Approximate values: calculated results with some random noise added.

Based on approximate HSE06, the E_b (positive = bound) for p-type limit, E_F = E_v for C on Si's site next to Mg on Si's site in 4H-SiC (P63mc) is estimated at about 0.65 eV.
Result for Ca on the Hf site adjacent to Mg on the Hf site in monoclinic hafnium oxide (P2_1/c, no. 14) (remark: the host may rearrange around Ca_Hf–Mg_Hf(0); the host may rearrange around Ca_Hf(0)), approximate HSE06 level, E_b (positive = bound) for neutral defects: about 0.6 eV.
In the approximate HSE06 description of Sn_Al or Sn_Ga at the Al0.25Ga0.75N/GaN(0001) interface (2.85×10¹⁴ per cm²), the site-energy difference ΔE (Al0.25Ga0.75N interior − GaN interior) is 0.0 eV.
Density functional theory with approximate r2SCAN with HSE06 band edges puts the E_F − E_v at the interface for an Er/InGaAs2(001) Schottky junction (remark: this method failed a lab check: a barrier's change between two contacts on one III–V crystal; this method failed a lab check: a barrier's change between two nitrides or other such compounds on Si or Ge; 4f levels left out) at about 0.4 eV.
Approximate r2SCAN predicts the migration barrier for 3D diffusion for diffusion of the Co_Ru-V_Ru complex in hcp ruthenium to be 2.0 eV.
Within the approximate HSE06 with spin–orbit coupling approximation, the band offset VBM(AlAs0.25Sb0.75) − VBM(In0.4375Al0.5625As) for AlAs0.25Sb0.75/In0.4375Al0.5625As on InP(001) takes the value about 0.71 eV.
Method: approximate r2SCAN; property: band offset CBM(AlAs) − CBM(GaAs); structure: the junction between the AlAs layer and the underlying (001)-oriented GaAs; value: about 0.26 eV.
Question: For Se migration by the vacancy mechanism in ZnS (F-43m, zinc-blende, on S's site, paired with a vacancy of S, charge +2), what is the migration barrier for 3D diffusion in approximate r2SCAN? Answer: about 2.07 eV.
Method: approximate r2SCAN+rVV10 with HSE06 band edges; property: E_c − E_F at the interface; structure: the NbRh3(111)/Tl2O(0001) interface (remark: this method failed a lab check: a barrier's change between two metals on one substrate); value: about 0.06 eV.
Approximate HSE06 with spin–orbit coupling band offset CBM(GaAs) − CBM(Hg0.1875Mg0.8125S) for a Mg0.8125Hg0.1875S/GaAs heterostructure, (110) orientation, at the in-plane lattice constant of GaAs (remark: this method failed a lab check: barrier for electrons): about -0.36 eV.
Approximate r2SCAN puts the E_b (positive = bound) for (V_Si–V_Si) (q = 0) from V_Si (q = 0) + V_Si (q = 0) for a single vacancy adjacent to a single vacancy in diamond cubic silicon (Fd-3m, no. 227) at about 2.12 eV.
